ML-r²SCAN gives Ti$_{2}$Co$_{2}$GeTe (I$\bar{4}$2d, No. 122) a high-frequency dielectric constant ε$_{∞}$ (r2SCAN) of 18.7.

ML-r²SCAN predicts that Ba$_{3}$RaMg$_{3}$Sn$_{3}$W$_{4}$O$_{22}$ (Cm, No. 8) has an ε$_{∞}$ of 4.76.

ML-HSE gives NdEu$_{3}$O$_{4}$F$_{4}$ (P222, No. 16) an ε$_{∞}$ of 3.36.

ML-r²SCAN predicts that C5A3 (Ca$_{5}$Al$_{6}$O$_{14}$) (Cmc2$_{1}$, No. 36) has a high-frequency dielectric constant ε$_{∞}$ (r2SCAN) of 2.85.

ML-r²SCAN gives Tl$_{2}$P$_{2}$S$_{6}$ (Immm, No. 71) an ε$_{∞}$ of 5.36.

ML-r²SCAN predicts that Ca$_{7}$I$_{2}$F$_{12}$ (I4/mmm, No. 139) has a high-frequency dielectric constant ε$_{∞}$ (r2SCAN) of 2.73.

ML-HSE predicts that SiTeS (C2/m, No. 12) has an ε$_{∞}$ of 4.81.

ML-r²SCAN gives CaCuNi10O12 (Pmna) a high-frequency dielectric constant ε$_{∞}$ (r2SCAN) of 6.07.

ML-HSE gives Ca$_{4}$Mg$_{12}$Sb$_{3}$AsCl$_{20}$ (Cmmm, No. 65) an ε$_{∞}$ of 3.80.

ML-HSE gives yttrium tungsten nitride (Y$_{2}$WN$_{4}$) (Fddd, No. 70) an ε$_{∞}$ of 6.00.

ML-HSE gives barium oxide chloride (Ba$_{4}$OCl$_{6}$) (P$\bar{1}$, No. 2) an ε$_{∞}$ of 2.83.

ML-HSEsol gives In$_{8}$Ga$_{4}$Si$_{2}$Te$_{19}$ (R32, No. 155) an ε$_{∞}$ of 8.3.

ML-r2SCAN and r2SCAN+rVV10 gives MgAs$_{2}$S$_{4}$ (R$\bar{3}$m, No. 166) an ε$_{∞}$ of 12.3.

ML-HSE gives holmium oxide fluoride (HoOF) (R$\bar{3}$m, No. 166) an ε$_{∞}$ of 3.13.

ML-HSE gives hafnium tin molybdenum oxide (Hf$_{3}$Sn$_{2}$Mo$_{4}$O$_{18}$) (P$\bar{4}$m2, No. 115) an ε$_{∞}$ of 5.47.

ML-r2SCAN and HSE06 predicts that Ba$_{3}$Sr$_{4}$Zn$_{6}$RhF$_{30}$ (C2, No. 5) has an ε$_{∞}$ of 2.41.